InP/AlSb₀.₄₃₇₅P₀.₅₆₂₅ heterojunction, coherently strained to (001)-oriented GaSb
functional: ML-HSE06 + SOC
remark: this method failed a lab check
band offset VBM(InP) − VBM(AlP₀.₅₆₂₅Sb₀.₄₃₇₅): -0.28 eV

RbAl2As2RuO10 [P1]
functional: ML-DFT (r2SCAN)
estimated band gap Eg: 0.83 eV

Pr3WO6Cl3 [P63/m]
functional: ML-DFT (r2SCAN)
hole effective mass: 2.49 m0

Ga₀.₈₁₂₅In₀.₁₈₇₅Sb/Al₀.₅In₀.₅P heterojunction, coherently strained to (001)-oriented InP
functional: ML-HSE06 + SOC
remark: this method failed a lab check
band offset VBM(In₀.₁₈₇₅Ga₀.₈₁₂₅Sb) − VBM(In₀.₅Al₀.₅P): 1.47 eV

LiB₂₄N₂₄(001) surface [P2/m]
functional: ML-DFT (r2SCAN)
work function Φ: 3.68 eV

Ba₂Bi₂NiTe₂O₁₂(110) surface [I4/m], from the bulk band edges
functional: ML-r²SCAN+U
ionisation energy: 4.91 eV

Ca₆Cu₃RhO₄(021) surface [Cm]
functional: ML-DFT (r2SCAN)
work function Φ: 2.56 eV

Li2MnBr4 [Cmmm], Li on Mn's site, in the growth that favours it most
functional: ML-r²SCAN with HSE06 band edges
remark: further charges may be stable
ΔHf (EF = E_VBM + Eg/2): -0.16 eV

Mo-Zr-Co-Cu amorphous alloy (6 at.% Zr, 3 at.% Co and 2 at.% Cu, balance Mo)
functional: ML-DFT (r2SCAN)
remark: a learned potential made the glass; the modulus is about 15% above a fully relaxed glass's
Young's modulus (Y): 153 GPa

La₂BiNiO₆ [P6₃]
functional: ML-r²SCAN+U
remark: without LO-TO splitting
top zone-centre optical mode: 561 1/cm

RbAg₃Se₂ [C2/m], N on the Se site (NSe)
functional: ML-hybrid DFT (HSE06)
remark: further charges may be stable
(1−/0) level relative to the valence band maximum: 0.66 eV

Mg₂Nb₃Si₃(001) surface [Amm2]
functional: ML-DFT (r2SCAN)
γ_surf: 1.24 J/m²

C12H12GdLiO12 [C2221]
functional: ML-r²SCAN+rVV10
hole effective mass: 3.3 m0

GeP₂S₆ [R3], at 300 K
functional: ML-r²SCAN+rVV10
κ_lat without phonon-isotope scattering: 6.1 W/mK

GaSb₀.₆₈₇₅As₀.₃₁₂₅/GaSb₀.₄₃₇₅P₀.₅₆₂₅ heterojunction, coherently strained to (001)-oriented GaSb
functional: ML-HSE06 + SOC
remark: this method failed a lab check
band offset VBM(GaAs₀.₃₁₂₅Sb₀.₆₈₇₅) − VBM(GaP₀.₅₆₂₅Sb₀.₄₃₇₅): 0.09 eV

Na4PoTe7 [I41/a]
functional: ML-DFT (PBEsol)
incompressibility: 23.3 GPa

GaSb(100)/HfMo₂ interface
functional: ML-DFT (r2SCAN)
specific interface energy γi: 0.63 J/m²

Ba₂₀RhRu₁₁O₄₈(11-4) surface [Pm]
functional: ML-RPBE
E_ads(H) from RPBE: -1.18 eV

ZrFe2VC4 [Cmmm]
functional: ML-DFT (r2SCAN)
enthalpy of formation: -0.15 eV/atom

Au(001)/RuB₂(210)
functional: ML-r²SCAN+rVV10
remark: this method failed a lab check
work of separation W_sep: 2.70 J/m²

sodium hexasulfide [P2₁/c], B on the S site (BS)
functional: ML-DD-RSH-CAM
remark: further charges may be stable
(0/1+) level relative to the valence band maximum: 0.96 eV

SrY₂PdO₅(110) surface [P4/mbm]
functional: ML-DFT (r2SCAN)
ionisation energy: 3.51 eV

Sr₃CoNb₂O₉ [P2₁/c]
functional: ML-r²SCAN+U and HSE06
static εr: 34.0

a-Te-Si-Ge (17 at.% Si and 4 at.% Ge, balance Te)
functional: ML-r²SCAN+D3
remark: a learned potential made the glass
estimated electronic band gap ignoring tail states: 1.09 eV